Estimates from a network trained on simulations for real and hypothetical materials:

ML-DFT-r2SCAN run on alpha-elemental chromium, dilute solid solution of hafnium finished: solution enthalpy referenced to the pure solute element = 1.4 eV